Provenance: each value below was estimated by a machine-learned model emulating the named method, and none was calculated or measured. Some random noise has been added.

At the estimated HSE06 level, the binding energy for the nearest-neighbour configuration of vanadium on the Sn sublattice and F on the O sublattice in litharge-type SnO (remark: all defects neutral) is -0.14 eV.
Note that the estimated r2SCAN+rVV10 film-substrate work of separation (including relaxation, with the impurity remaining on the surface where it is more stable) for Sn(100) on orthorhombic perovskite-type LaGaO3(120) with 6.8e14 atoms/cm² of Cr trapped beneath the film (remark: this method failed a lab check: a work of adhesion's change between two substrates) is 1.3 J/m².
According to estimated HSE06, the defect-pair binding energy (all species neutral, positive for attraction) for Si with the Se_Si substitutional defect sitting right next to an extra Cl atom between lattice sites equals about 1.5 eV.
When Mo3Ga on Si(110) with Zn at an interstitial site at the interface (remark: an idealized interface) is treated with estimated r2SCAN, the interface segregation energy is -1.31 eV.
In the estimated HSE06 description of a vacancy with three Sb and one Mg on neighbouring lattice sites in Si, the total neutral-cluster binding energy is about 7.11 eV.
Entry for the first-neighbour pair formed by substitutional Te on the C site and an interstitial Fe atom in SiC (P63mc): estimated HSE06 neutral-pair binding energy = about 0.2 eV.
The defect binding energy (pair and separate parts all uncharged, positive means bound) obtained with estimated HSE06 for a single O interstitial as a nearest neighbour of the Cd_Si substitutional defect in SiGe, ordered as zinc blende (the real alloy is random) is 0.58 eV.
